Task: estimate the ML-r2SCAN+rVV10 result for P4/mmm TiAlN2(001) [rock salt (100)] on P-3m1 La2O3(0001) (remark: this method failed a lab check).
Answer: work of separation 1.42 J/m²

Q: What does ML-r2SCAN+rVV10 give for Cu2GeSe3 (010) on top of cubic GaN (111)A (remark: this method failed a lab check)?
A: The work of separation is 1.95 J/m².